ML-r²SCAN predicts that MgGa6Mn [C2/m] has a heat of formation of -0.01 eV atom⁻¹.
ML-r²SCAN gives tetragonal YHf7Cu8Pd8 [I4/mmm] a heat of formation of -0.50 eV atom⁻¹.